Estimates, from a fitted model

Columns: ML-estimated band gap [eV]; ML-estimated Debye temperature [kelvin]
W0.85V0.15Se2, 1.14, 220
Cs4Ge3CdI12, 1.75, 120
CsAlWO6, 3.61, 320
AlNd5S9, 2.57, 300
Ag1.42Ba6Sn5.58S16, 1.90, 220
IrSiSe [P2_13], 1.23, 390
Cl4PbRb2, 3.74, 150
Nb2Cu4S11 [P-1], 1.83, 270
Nb2SrP2O11, 3.46, 460
Ca5As3, 1.15, 310
Fe2Te4Zn, 0.25, 190
GaSb0.95P0.05, 0.71, 280
Ba2SiTe2S1.84O0.16 [P2_1/m], 2.25, 180
Sc2O2.94Te0.06, 5.10, 650
CuBiMn0.3P1.7Se6 [P-31c], 1.14, 170
La10S14O, 2.81, 280
AgGaSn2S2Se4, 1.83, 190
KAuBr2Cl2O12, 3.00, 200
Al0.1Cd0.76Sb0.24Te0.9, 1.17, 160
HO2, 3.19, 280
Ti3Al2Na2O10, 3.64, 650
Ti0.7Zr0.3Te3O8, 3.71, 320
Rb2PdI6O18, 2.04, 210
NaPSe2O7, 5.13, 340